Machine-learning estimates, not calculations

Calculations on the Li_i-Mn_i pair in CaF2 [Fm-3m] with ML-estimated HSE06 yield a binding energy evaluated at the conduction band's bottom of 0.2 eV.
With ML-HSE06, we obtain for the first-neighbour pair formed by a single Sn atom replacing Si and interstitial K in alpha-quartz SiO2 a binding energy (positive if they attract) (Fermi level at the conduction band's bottom) of 1.86 eV.
With estimated HSE06, we obtain for the 1NN complex of the P-on-Hf substitution with the Ta-on-Hf substitution in o-HfO2 [Pca21] (remark: shallow levels aren't counted) a CBM-referenced depth of ε(-2/-3) of 0.97 eV.
Calculations on Hf_i(+2) in SiC [P63mc] (4H) with ML-estimated r2SCAN yield an energy barrier for diffusion (excluding formation) of 2.31 eV.
Calculations on a complex of lanthanum on the gallium site and a lithium interstitial in beta-Ga2O3 [C2/m] with ML-estimated HSE06 (remark: shallow levels aren't counted) yield a transition level above valence band (+2/+1) of 0.34 eV.
Calculations on the Zr interstitial carrying total charge +4 in zinc-blende GaAs with estimated r2SCAN yield a migration enthalpy of 2.11 eV.
Calculations on the Ni_i defect directly beside Mn substituting for Si in c-Si with ML-predicted HSE06 yield a neutral binding energy of 0.36 eV.
With ML-estimated HSE06, we obtain for a nearest-neighbor pair of a Fe_i interstitial and an extra, interstitial Co atom in zinc-blende AlAs [F-43m] (remark: shallow levels aren't counted) a ε(+1/0) above the valence band maximum of 1.93 eV.
With ML-estimated HSE06, we obtain for Ta on Hf's site next to interstitial F in hafnon (HfSiO4) (remark: shallow levels aren't counted) a 0/-1 ionization level above the VBM of 5.18 eV.
Calculations on the nearest-neighbour configuration of the H interstitial and Cl at a site normally held by C in diamond with ML-predicted HSE06 yield a stabilization energy of the pair in Cl_C(+1) + H_i(0) → Cl_C–H_i(+1) of 3.45 eV.
With ML-predicted HSE06, we obtain for diffusion of interstitial vanadium in zircon-type ZrSiO4 (q = +1) a migration barrier of 0.7 eV.
Calculations on migration of interstitial Mo in ZrO2 [P21/c] (monoclinic, charge +6) with estimated r2SCAN yield a migration barrier of 2.22 eV.
With surrogate HSE06, we obtain for C on N's site next to interstitial F in wurtzite GaN a defect-pair binding energy for C_N(+1) + F_i(+1) → C_N–F_i(+2) of 2.68 eV.
With estimated HSE06, we obtain for interstitial Ru diffusion in Al2O3 [C2/m] (θ-phase, charge +4) a migration barrier of 2.03 eV.
With ML-predicted HSE06, we obtain for mobile interstitial Mg with charge 0 in Si2N2O [Cmc21] (orthorhombic) an activation energy for migration of 0.68 eV.
With ML-predicted HSE06, we obtain for interstitial Be next to interstitial O in bulk 2H-MoS2 (remark: shallow levels aren't counted) a transition level above valence band (+1/0) of 1.1 eV.